Q: What does ML-r2SCAN+rVV10 give for orthorhombic Ba$_{4}$Ta$_{3}$Cr$_{4}$Ga$_{9}$Cu$_{4}$ (space group C222, orthorhombic)?
A: The bandgap calculated with spin–orbit coupling (SOC) is 0.00 eV.

Q: What does ML-r2SCAN+rVV10 give for Ba2Sc2Bi2H4Pd3 (space group P21/c)?
A: The VB1–VB2 splitting is 0.043 eV.

Q: What does ML-r2SCAN + spin-orbit coupling give for orthorhombic Si$_{12}$H$_{8}$NbNO$_{2}$ (space group Fdd2, orthorhombic)?
A: The bandgap (r2SCAN, SOC included) is 1.40 eV.

Q: What does ML-r²SCAN give for monoclinic AlFeSi$_{8}$NiIr (space group Cm, monoclinic)?
A: The cell volume per atom is 14.5 Å3/atom.

Task: estimate the ML-r2SCAN+rVV10 result for hexagonal K$_{3}$Na$_{3}$I$_{2}$Br$_{2}$Cl$_{2}$ (space group P6$_{3}$/mmc, hexagonal).
Answer: electron DOS effective mass 0.40 m0

Task: estimate the ML-r²SCAN result for orthorhombic Ni$_{4}$GaGeSi$_{2}$ (space group Fmmm, orthorhombic).
Answer: N(E$_{F}$) 0.312 per eV per atom

Q: What does ML-r²SCAN give for monoclinic MnCuSi$_{2}$ (space group C2, monoclinic)?
A: The spontaneous magnetization is 0.004 T.

Q: What does ML-r²SCAN give for tetragonal Sr$_{5}$Al$_{2}$In$_{7}$Si$_{8}$ (space group I$\bar{4}$2m, tetragonal)?
A: The minimum plasma energy ħω_p is 1.86 eV.